Values estimated by a neural network for real and hypothetical materials.

| Crystal | Symmetry | Case | Method | Remark | Result |
|---|---|---|---|---|---|
| Si₃MoS₃O₆ | P4mm | point defect Moᵢ, at the allowed chemical potentials that minimize its formation energy | ML-r2SCAN with HSE06 band edges | further charges may be stable | formation energy (E_F = E_g/2) 4.27 eV |
| Ir₅In₇ | P3̄m1 | - | ML-r2SCAN | - | intrinsic resistivity at 300 K 23.0 micro-ohm cm |
| RbLaZnSe₃ | Cmcm | - | ML-r2SCAN+rVV10 | without LO-TO splitting | highest-frequency Γ mode without LO–TO splitting 225 cm-1 |
| AlGaAs₂(110) contacted by GdB₆ | - | - | ML-r2SCAN | - | interface energy 1.01 J/m2 |
| amorphous Zr62Hf32Ba6 oxide | - | - | ML-r2SCAN+rVV10 | a learned potential made the glass | mass density 6.70 g/cm^3 |
| SiGe(110) contacted by PtSn | - | - | ML-r2SCAN | - | interface energy 0.49 J/m2 |
| Na₂Yb(PuO₃)₂F | P1̄ | - | ML-HSE06 | - | estimated electronic band gap 3.24 eV |
| film of I4₁md NbAs(001) on P2₁2₁2₁ Ag₂SiO₃(001) | - | - | ML-r2SCAN+rVV10 | this method failed a lab check | work of separation per unit area 3.12 J/m2 |
| W | Im-3m | dilute S solute | ML-r2SCAN | - | solution enthalpy referenced to the pure solute element 2.77 eV |
| CaRh₂Ga₂(001) surface | I4/mmm | - | ML-RPBE | - | RPBE adsorption energy of Cl -1.91 eV |
| film of Pnma BaCl₂(100) on P4₂/mnm GeO₂(110), lattice match 4 | - | - | ML-r2SCAN+rVV10 | this method failed a lab check | work of separation per unit area 0.81 J/m2 |
| In₀.₆₈₇₅Al₀.₀₆₂₅Ga₀.₂₅As/In₀.₃₁₂₅Al₀.₂₅Ga₀.₄₃₇₅As heterojunction on InAs₀.₅₆₂₅P₀.₄₃₇₅(001) | - | - | ML-HSE06 + spin-orbit coupling | this method failed a lab check | valence band lineup (In₀.₆₈₇₅Al₀.₀₆₂₅Ga₀.₂₅As measured from In₀.₃₁₂₅Al₀.₂₅Ga₀.₄₃₇₅As) -0.04 eV |